Estimates for ideal, clean interfaces

{"formula": "film of I4/mcm Ba3TiS5(001) on F-43m NbRuSb(100)", "xc": "estimated r2SCAN+rVV10", "interface separation energy [J/m2]": 1.12}
{"formula": "film of R-3m Ti8C5(0001) on R-3m PtTe(0001)", "xc": "estimated r2SCAN+rVV10", "interface separation energy [J/m2]": 2.79}
{"formula": "film of I4/m Hf5Te4(110) on P6_3mc MgTe(10-10)", "xc": "estimated r2SCAN+rVV10", "remark": "this method failed a lab check: work of separation", "interface separation energy [J/m2]": 0.75}
{"formula": "film of Imma Zn2SnO4(010) [spinel (110)] on I-42d CuGaSe2(101)", "xc": "estimated r2SCAN+rVV10", "interface separation energy [J/m2]": 0.82}
{"formula": "Li(110)–Nb-terminated Nb2AlC(0001) interface", "xc": "estimated r2SCAN+rVV10", "remark": "this method has passed no lab check, and failed one on pairs that react", "work of interfacial separation per unit area [J/m2]": 2.4}
{"formula": "Pm-3m LaPb3(100) on I41/a CaMoO4(101)", "xc": "estimated r2SCAN+rVV10", "remark": "this method failed a lab check: work of separation", "interface separation energy [J/m2]": 0.95}
{"formula": "film of P6_3/mmc Pt2Si3(0001) on Fm-3m CaO(100)", "xc": "estimated r2SCAN+rVV10", "remark": "this method failed a lab check: work of separation", "interface separation energy [J/m2]": 1.47}
{"formula": "film of Fm-3m Na2Se(111) on P4/nmm LaOF(101)", "xc": "estimated r2SCAN+rVV10", "interface separation energy [J/m2]": 0.43}
{"formula": "film of Pnnm Zr2Se(100) on R-3m CdCN2(01-12)", "xc": "estimated r2SCAN+rVV10", "remark": "this method failed a lab check: work of separation", "interface separation energy [J/m2]": 1.01}
{"formula": "Pnma PtGe(001) on I4/mmm Mn2Au(001)", "xc": "estimated r2SCAN+rVV10", "interface separation energy [J/m2]": 2.83}
{"formula": "I-43d Y2C3(110) on Fm-3m RbH(110)", "xc": "estimated r2SCAN+rVV10", "remark": "this method failed a lab check: work of separation", "interface separation energy [J/m2]": 1}
{"formula": "Pt(111) on NbC(001) (rock salt structure)", "xc": "estimated r2SCAN+rVV10", "remark": "this method has passed no lab check, and failed one on pairs that react", "work of interfacial separation per unit area [J/m2]": 3.24}
{"formula": "film of P6_3/mmc AlTi4N3(0001) on Cmcm SrSn(001)", "xc": "estimated r2SCAN+rVV10", "interface separation energy [J/m2]": 2.06}
{"formula": "Ag(001)–RhSi(110) interface", "xc": "estimated r2SCAN+rVV10", "remark": "this method has passed no lab check, and failed one on pairs that react", "work of interfacial separation per unit area [J/m2]": 2.14}
{"formula": "film of Fd-3m LaPt2(111) on R-3 NaBiO3(0001)", "xc": "estimated r2SCAN+rVV10", "remark": "this method failed a lab check: work of separation", "interface separation energy [J/m2]": 3.45}
{"formula": "Fm-3m Ir(110) on P42/mnm FeF2(001)", "xc": "estimated r2SCAN+rVV10", "remark": "this method failed a lab check: work of separation", "interface separation energy [J/m2]": 1.59}